Estimates for ideal, clean interfaces

## bct indium(110) on top of hexagonal Hf₅Ge₃(101̄0)
surrogate r2SCAN+rVV10 results
work of separation: 2.62 J/m²

## hexagonal magnesium(0001) on top of rhombohedral bismuth ferrite (112̄0)
surrogate r2SCAN+rVV10 results
remark: this method failed a lab check: work of separation
work of separation: 2.63 J/m²